It is known that LaCo4Ni4 has an ML-estimated electrical resistivity of 37.3 microhm-centimetres.